Estimated by a model fitted to DFT

- ScF₃(100) covered by Al(110): estimated r2SCAN+rVV10 (remark: this method failed a lab check: work of separation) work of separation 0.7 J/m²
- Ce(111)/TaN-terminated ε-Fe2N-type Ta₂N(112̄1): estimated r2SCAN+rVV10 (remark: this method has passed no lab check, and failed one on pairs that react) work of separation 3.1 J/m²